Estimated by a model fitted to DFT

At the ML-predicted r2SCAN level, substitutional P on the O sublattice diffusing with a O vacancy in charge state +1 in La2O3 in P-3m1 (hexagonal) shows a hopping barrier for long-range diffusion of 1.49 eV.

At the ML-predicted r2SCAN level, F on the Si site paired with a Si vacancy carrying total charge +1 in Si in Fd-3m (diamond-cubic) shows a diffusion barrier of 2.23 eV.

According to ML-r2SCAN, interstitially diffusing Al in charge state -1 in C in Fd-3m (diamond-cubic) has a diffusion barrier of 3.18 eV.

At the ML-r2SCAN level, S_O with a neighbouring V_O carrying total charge +2 in ZrSiO4 (zircon-type) shows a kinetic barrier to long-range diffusion of 2.36 eV.